# Values estimated by a neural network (not calculations)

compound; symmetry; functional; birefringence Δn at 589 nm
Cs3 Nd2 S6 Sc1; No. 12; ML-r²SCAN+rVV10 shifted to the HSE06 gap; 0.108
O11 Si2 Sn1 Ti4 Zn1; No. 4; ML-r²SCAN+U shifted to the HSE06 gap; 0.26
BaGa4Se7; Pmn21; ML-r²SCAN+rVV10 shifted to the HSE06 gap; 0.090
SrLaAuSe2S; Cmcm; ML-r²SCAN shifted to the HSE06 gap; 0.092
BaMn2Cr2F12; P-4m2; ML-r²SCAN shifted to the HSE06 gap; 0.0134
Ba3 Li4 N6 Ti2; No. 46; ML-r²SCAN shifted to the HSE06 gap; 0.131
K1 Na1 S1; No. 129; ML-r²SCAN+rVV10 shifted to the HSE06 gap; 0.0108
As1 F8 O2 Tc1; No. 14; ML-r²SCAN+rVV10 shifted to the HSE06 gap; 0.095
Hg1 K1 Li1 S2; No. 119; ML-r²SCAN+rVV10 shifted to the HSE06 gap; 0.085
Cl8 Fe1 Li3 Na3; No. 166; ML-r²SCAN+U shifted to the HSE06 gap; 0.0097
Br1 F8 K2; No. 62; ML-r²SCAN shifted to the HSE06 gap; 0.138
Gd2MgThO6; Cmc21; ML-r²SCAN shifted to the HSE06 gap; 0.037
Cr1 H6 K2 Na1; No. 164; ML-r²SCAN shifted to the HSE06 gap; 0.0172
Na1 Nb1 O6 Pu1; No. 74; ML-r²SCAN shifted to the HSE06 gap; 0.172
Br4 F6 Mo1 Na2 V1; No. 46; ML-r²SCAN+U+rVV10 shifted to the HSE06 gap; 0.47
P30H35N3Au4; P1; ML-r²SCAN+rVV10 shifted to the HSE06 gap; 0.29